crystal	space group	system	functional	remark	(0/−1) level relative to the valence band maximum [eV]
BaF7Ta	Pa-3	substitutional tungsten impurity at the tantalum site	ML-DD-RSH-CAM	further charges may be stable	8.00
CuGa3As2Te2	P-4m2	Zn on As's site	ML-DD-RSH-CAM	further charges may be stable	0.18